- non-crystalline silicon tantalum oxynitride (Si0.81Ta0.19O1.048N0.698): an ML model of a learned potential mass density ρ_m 3.78 g/cc
- non-crystalline Ti0.44La0.3Si0.26O1.85: an ML model of a learned potential mass density ρ_m 4.55 g/cc
- non-crystalline Te0.42As0.25Sb0.13Si0.12Se0.08: an ML model of a learned potential mass density ρ_m 4.96 g/cc
- non-crystalline Al0.39La0.37Si0.24O1.62: an ML model of a learned potential mass density ρ_m 4.24 g/cc
- non-crystalline silicon yttrium titanium oxynitride (Si0.7Y0.15Ti0.15O1.598N0.218): an ML model of a learned potential mass density ρ_m 2.94 g/cc
- non-crystalline Se0.84Ge0.08Si0.08: an ML model of a learned potential mass density ρ_m 3.79 g/cc
- non-crystalline Te0.49As0.46S0.05: an ML model of a learned potential mass density ρ_m 5.21 g/cc
- amorphous As24Ge12S42Se22: an ML model of a learned potential mass density ρ_m 3.22 g/cc
- non-crystalline Al0.43Si0.39Sc0.18O1.7: an ML model of a learned potential mass density ρ_m 2.73 g/cc
- non-crystalline Ta0.74Y0.14Si0.12O2.3: an ML model of a learned potential mass density ρ_m 6.07 g/cc
- non-crystalline Si0.55Al0.39Sr0.06O1.74: an ML model of a learned potential mass density ρ_m 2.53 g/cc
- amorphous Ge23As10S50Te17: an ML model of a learned potential mass density ρ_m 3.36 g/cc